| crystal | space group | functional | result |
|---|---|---|---|
| TlAsS₃ | P2 | ML-r²SCAN and r²SCAN+rVV10 | ion-clamped dielectric constant 6.5 |
| Y₂AlSbO₇ | Imma | ML-DFT-r2SCAN | static dielectric constant 18 |
| RbNi₄Np₃O₁₂ | Im-3m | ML-DFT-r2SCAN | valence-band hole effective mass 7 m_e |
| Cs3HfZr9TiTe10 | P-31m | ML-r²SCAN+rVV10 | estimated energy band gap 0.0 eV |